Estimated by a model fitted to DFT

Task: estimate the ML-estimated r2SCAN+rVV10 result for PtSb (10$\bar{1}$0)/NaMgF$_3$ (010) (remark: this method failed a lab check: work of separation).
Answer: work of separation per unit area 0.26 J m⁻²

Task: estimate the ML-estimated r2SCAN+rVV10 result for Pm-3m HoMg(110) on Cmc21 MoP2(010).
Answer: work of separation per unit area 2.82 J m⁻²

Task: estimate the ML-estimated r2SCAN+rVV10 result for Ti$_3$Se$_4$ (10$\bar{1}$0)/BaAg$_5$ (11$\bar{2}$1).
Answer: work of separation per unit area 1.14 J m⁻²

Task: estimate the ML-estimated r2SCAN+rVV10 result for Im-3m Na(100) on Fm-3m NiSi2(110).
Answer: work of separation per unit area 1.26 J m⁻²

Task: estimate the ML-estimated r2SCAN+rVV10 result for Mo$_3$Ge (100)/CdCN$_2$ (11$\bar{2}$0) (remark: this method failed a lab check: work of separation).
Answer: work of separation per unit area 1.65 J m⁻²

Q: What does ML-estimated r2SCAN+rVV10 give for Li(110) on Si-ended W5Si3(110) (W5Si3 structure) (remark: this method has passed no lab check, and failed one on pairs that react)?
A: The interface separation energy is 2.14 J m⁻².

Q: What does ML-estimated r2SCAN+rVV10 give for Re (10$\bar{1}$0)/TaN (10$\bar{1}$1) [P$\bar{6}$m2]?
A: The work of separation per unit area is 5.07 J m⁻².

Task: estimate the ML-estimated r2SCAN+rVV10 result for Nd$_2$O$_2$Se (01$\bar{1}$1)/AgCl (100).
Answer: work of separation per unit area 0.92 J m⁻²

Task: estimate the ML-estimated r2SCAN+rVV10 result for BiSe$_2$ (10$\bar{1}$)/Sm$_2$O$_2$Te (101).
Answer: work of separation per unit area 0.99 J m⁻²

Q: What does ML-estimated r2SCAN+rVV10 give for P63/mmc Ta3AlC2(0001) on Pn-3m Cu2O(111) (remark: this method failed a lab check: work of separation)?
A: The work of separation per unit area is 3.73 J m⁻².

Task: estimate the ML-estimated r2SCAN+rVV10 result for P-6m2 MoC(10-10) on Pm-3m LaMg(111).
Answer: work of separation per unit area 3.18 J m⁻²

Task: estimate the ML-estimated r2SCAN+rVV10 result for NiSi$_2$ (111)/BAs (110) (remark: this method failed a lab check: work of separation).
Answer: work of separation per unit area 1.72 J m⁻²

Task: estimate the ML-estimated r2SCAN+rVV10 result for Pt$_2$B (0001)/AlAsO$_4$ (0001) (remark: this method failed a lab check: work of separation).
Answer: work of separation per unit area 1.01 J m⁻²

Q: What does ML-estimated r2SCAN+rVV10 give for P-4m2 HgCdTe2(001) [zincblende (100)] on P43212 Y2Ge2O7(001)?
A: The work of separation per unit area is 0.6 J m⁻².

Q: What does ML-estimated r2SCAN+rVV10 give for Pnma ZrGe(110) on Cmcm NbB(010)?
A: The work of separation per unit area is 3.5 J m⁻².

Q: What does ML-estimated r2SCAN+rVV10 give for Pt$_2$Si (100)/CaSnF$_6$ (01$\bar{1}$2) (remark: this method failed a lab check: work of separation)?
A: The work of separation per unit area is 0.47 J m⁻².

Task: estimate the ML-estimated r2SCAN+rVV10 result for HgIn (10$\bar{1}$4)/Pd$_7$Se$_4$ (110).
Answer: work of separation per unit area 2.12 J m⁻²

Task: estimate the ML-estimated r2SCAN+rVV10 result for the Sr (001)/Mo-ended SrMoO$_3$ (001) interface (remark: this method has passed no lab check, and failed one on pairs that react).
Answer: interface separation energy 1.63 J m⁻²

Q: What does ML-estimated r2SCAN+rVV10 give for 1T'-MoTe$_2$ (001)/Ca$_3$GeO (121) (remark: this method failed a lab check: work of separation)?
A: The work of separation per unit area is 0.83 J m⁻².

Q: What does ML-estimated r2SCAN+rVV10 give for P63/mmc Pt2B(0001) on P42/mnm CrO2(100)?
A: The work of separation per unit area is 1.5 J m⁻².

Q: What does ML-estimated r2SCAN+rVV10 give for P63/mmc Zn(0001) on Fm-3m YP(100)?
A: The work of separation per unit area is 1.01 J m⁻².

Task: estimate the ML-estimated r2SCAN+rVV10 result for P63mc Ru7B3(11-20) on Pnma Ru2Si(010).
Answer: work of separation per unit area 4.86 J m⁻²

Task: estimate the ML-estimated r2SCAN+rVV10 result for P4/mmm MnPt(101) on R-3c Ti2O3(11-20).
Answer: work of separation per unit area 2.33 J m⁻²

Task: estimate the ML-estimated r2SCAN+rVV10 result for Cmcm HfTe5(010) on Fm-3m Rh(100).
Answer: work of separation per unit area 1.85 J m⁻²

Q: What does ML-estimated r2SCAN+rVV10 give for Mo$_2$GaC (10$\bar{1}$0)/Ag$_2$GeS$_3$ (010) (remark: this method failed a lab check: work of separation)?
A: The work of separation per unit area is 1.11 J m⁻².

Task: estimate the ML-estimated r2SCAN+rVV10 result for P63/mmc Re(0001) on P63mc CdS(0001)A (remark: this method failed a lab check: work of separation).
Answer: work of separation per unit area 1.99 J m⁻²

Task: estimate the ML-estimated r2SCAN+rVV10 result for NdOBr (001)/Ca$_4$P$_2$O (001).
Answer: work of separation per unit area 0.28 J m⁻²

Q: What does ML-estimated r2SCAN+rVV10 give for Cmc21 MoP2(010) on Fm-3m RbCl(100) (remark: this method failed a lab check: work of separation)?
A: The work of separation per unit area is 0.25 J m⁻².

Task: estimate the ML-estimated r2SCAN+rVV10 result for KMgH$_3$ (110)/Ca$_2$SnO$_4$ (101).
Answer: work of separation per unit area 0.93 J m⁻²

Q: What does ML-estimated r2SCAN+rVV10 give for Fm-3m ZrO2(111) on Fm-3m Rb2PtCl6(111)?
A: The work of separation per unit area is 0.34 J m⁻².

Q: What does ML-estimated r2SCAN+rVV10 give for Ca$_2$V$_2$O$_7$ (001)/NaCl (110)?
A: The work of separation per unit area is 0.61 J m⁻².

Task: estimate the ML-estimated r2SCAN+rVV10 result for HfH$_2$ (101)/BaH$_2$ (100) (remark: this method failed a lab check: work of separation).
Answer: work of separation per unit area 1.21 J m⁻²